Estimates, from a fitted model

# ML-estimated total thermal conductivity [W m⁻¹ K⁻¹]; ML-estimated highest phonon frequency [cm-1]; ML-estimated bulk modulus [GPa]; ML-estimated volume per atom [Å^3]
Cd₂Ge (cadmium germanide) (Fm3̄m): 17.6 138 59 23
Rb2Sm2HgS5: 1.01 301 42 27
SrBe₂As₂ (strontium beryllium arsenide): 8.7 512 69 18.9
Ca₂Pt₃S₈ (calcium platinum sulfide) (R3̄m): 5.2 383 60 21
Sr₅Tm₈Zn₄O₂₁ (strontium thulium zinc oxide): 2.00 668 140 13.1
Cs₂Na₂Cu₂IrF₁₁: 1.09 608 36 15.2
Ga₃NdSe₆ (gallium neodymium selenide) (Cmc2₁): 0.73 284 46 25
SeAu₂: 2.99 267 51 23
PbMg(GeO3)2 (C2/c): 2.86 882 100 12.8
LaZrSb (lanthanum zirconium antimonide): 7.7 185 70 28
BaBi₂Te₄ (barium bismuth telluride): 0.78 130 33 36
PrAlSb₄W₂O₁₅: 1.39 972 66 14.1
molybdenum monoxide: 27.9 431 230 11.2
Ti0.02Nb0.98C: 60 572 300 11.0
Tl₃PS₃ (R3m): 0.450 462 21 26
Ag₁₂As₄S₁₃: 0.332 366 29 21